Machine-learning estimates, not calculations

The chlorine–selenium complex (Cl(i)–Se(O)) in α-Al2O3 in R-3c, rhombohedral was studied in estimated HSE06 (remark: shallow levels aren't counted), where its E_CBM - E(2+/+) equals 6.58 eV.
Within ML-HSE06, the copper–boron complex (Cu(i)–B(Hf)) in monoclinic HfO2 is found to have a binding energy Eb for B(Hf)²⁻ + Cu(i)⁻ -> (B(Hf)-Cu(i))³⁻ (energy cost of separating the pair) of 1.6 eV.
The vacancy–strontium complex (V(Ga)–Sr(Ga)) in wurtzite GaN in P63mc, hexagonal was studied in ML-estimated HSE06, where its binding energy Eb for Sr(Ga)⁰ + V(Ga)⁺ -> (Sr(Ga)-V(Ga))⁺ (energy cost of separating the pair) equals 2.58 eV.
Within ML-estimated HSE06, the vacancy–phosphorus complex (V(C)–P(Si)) in 3C-SiC (remark: shallow levels aren't counted) is found to have an E(2+/+) - E_VBM of 1.04 eV.
Interstitial Cl next to interstitial Co in diamond cubic Si in Fd-3m was studied in ML-HSE06 (remark: shallow levels aren't counted), where its E(+/0) - E_VBM equals 0.67 eV.
Within ML-predicted r2SCAN, Zn(i) diffusion in monoclinic ZrO2 (net charge 0) is found to have a migration barrier of 2.1 eV.
The lanthanum–indium complex (La(Ga)–In(Ga)) in beta-Ga2O3 was studied in surrogate HSE06, where its binding energy Eb for In(Ga)⁰ + La(Ga)⁰ -> (In(Ga)-La(Ga))⁰ (energy cost of separating the pair) equals -0.01 eV.
Within ML-predicted HSE06, interstitial K next to interstitial vanadium (V, which isn't a vacancy) in CaF2 in Fm-3m (remark: shallow levels aren't counted) is found to have an E(2+/+) - E_VBM of 6.95 eV.